Surrogate-model predictions

- R-3c NaNO3(10-14) on Cmce FeSi2(010): estimated r2SCAN+rVV10 ideal work of separation (W_sep) 0.87 J/m²
- Fd-3m NdPt2(110) on Fm-3m RbBr(110): estimated r2SCAN+rVV10 (remark: this method failed a lab check: work of separation) ideal work of separation (W_sep) 0.61 J/m²
- hexagonal Hf₅Si₃(101̄0)/tetragonal TiGa₃(001) junction: estimated r2SCAN+rVV10 ideal work of separation (W_sep) 3.67 J/m²
- hexagonal Zr(101̄0)/body-centered cubic Na(100) junction: estimated r2SCAN+rVV10 ideal work of separation (W_sep) 1.1 J/m²
- orthorhombic RuP₂(010)/SiO₂(101) [P4₁2₁2] junction: estimated r2SCAN+rVV10 ideal work of separation (W_sep) 1.69 J/m²
- tetragonal BaS₃(001)/cubic AgSbF₆(100) junction: estimated r2SCAN+rVV10 ideal work of separation (W_sep) 0.42 J/m²
- hexagonal AuSn(0001)/C49 ZrSi₂(010) junction: estimated r2SCAN+rVV10 ideal work of separation (W_sep) 2.88 J/m²
- F-43m AlAs(110) on I4/mmm Sr3Ti2O7(001): estimated r2SCAN+rVV10 ideal work of separation (W_sep) 1.07 J/m²
- tetragonal HfH₂(101)/hexagonal Hf₃Al₃C₅(0001) junction: estimated r2SCAN+rVV10 ideal work of separation (W_sep) 3.15 J/m²
- hexagonal PbI₂(0001) [4H polytype]/cubic GaP(100) junction: estimated r2SCAN+rVV10 ideal work of separation (W_sep) 0.27 J/m²
- delafossite PtCoO₂(0001)/α-Ti₃SiC₂(0001) junction: estimated r2SCAN+rVV10 ideal work of separation (W_sep) 7.42 J/m²
- Fm-3m TbN(100) on P63/mmc Mg3BN3(10-12): estimated r2SCAN+rVV10 ideal work of separation (W_sep) 1.68 J/m²